Rough figures, taken from calculations and perturbed at random

3C-SiC (F-43m), B substituting for C as a nearest neighbour of substitutional B on the Si site; approximate HSE06; charge-conserving binding energy for B_C(0) + B_Si(0) → B_C–B_Si(0) 2.24 eV
monoclinic HfO2, Sn_Hf-V_Hf pair; approximate HSE06 (remark: Sn_Hf–v_Hf(-4) may not be converged; Sn_Hf–v_Hf can rearrange into a lower defect; v_Hf(-4) may not be converged); energy released by the reaction Sn_Hf(0) + v_Hf(-4) → Sn_Hf–v_Hf(-4) 0.19 eV
β-Ga2O3, C on O's site next to F on O's site; approximate HSE06; binding energy of the pair in charge state +1 -0.38 eV
wurtzite GaN, In replacing a Ga atom paired with substitutional Mn on the Ga sublattice; approximate HSE06; +2/+1 level relative to the VBM 0.49 eV
alpha-Al2O3 (R-3c), extra H atom between lattice sites in the first coordination shell of a single Ga atom replacing Al; approximate HSE06; binding energy at E_F = the valence band's top -0.11 eV
quartz (SiO2) (P3221), vacancy of Si next to interstitial Li; approximate HSE06 (remark: the host may rearrange around v_Si–Li_i(-1); the host may rearrange around v_Si(-2)); fixed-charge binding energy for v_Si(-2) + Li_i(+1) → v_Si–Li_i(-1) 4.4 eV
Si (Fd-3m), migration of interstitial Hf, diamond-cubic, charge 0, unpaired electrons: 2; approximate r2SCAN (remark: If the spin changes on the way, to 0 unpaired electrons, the barrier in HSE06 could be as low as 2.17 eV); rate-limiting migration barrier (in all three dimensions) 2.5 eV
monoclinic ZrO2, Ta on Zr's site next to Y on Zr's site; approximate HSE06; binding energy (positive if they attract) (Ta_Zr(0) + Y_Zr(-1) → Ta_Zr–Y_Zr(-1)) 0.16 eV